# Machine-learning estimates for real and hypothetical materials (not first-principles results)

[ML-r2SCAN] Zr4HgSb (P4/mcc): smallest intraband plasma frequency = 2.39 eV
[ML-r2SCAN] CaHfAsP (R3m): smallest intraband plasma frequency = 1.79 eV
[ML-r2SCAN] Zn2In6Pd6Au (R3): smallest intraband plasma frequency = 5.07 eV
[ML-r2SCAN] YMnGa (Pnma): smallest intraband plasma frequency = 1.43 eV